According to ML-optB86b-vdW, trigonal Co3GeBi5 [P31m, no. 157] has a V/N of 22.7 Å^3/atom.